Surrogate-model predictions

When Ga in interstitial configuration [+3] in ZrO2 (space group P42/nmc) (tetragonal) is calculated with estimated r2SCAN, the diffusion barrier is 1.98 eV.